Estimates for ideal, clean interfaces

Within ML-predicted r2SCAN+rVV10, MnPt(001) on FeB(210) is found to have a work of separation of 3.98 J/m².
Within ML-predicted r2SCAN+rVV10, KLaS2(0001) on LaOS(110) is found to have a work of separation of 0.8 J/m².